Compound; Space group; Theory; Result
Ca6Si5N2; Pmmn, orthorhombic; ML-DFT-r2SCAN; R at λ = 633 nm 32.7 %
Ba6Pd2AgGe; R3, rhombohedral; ML-DFT-r2SCAN; Debye velocity 1.41 km/s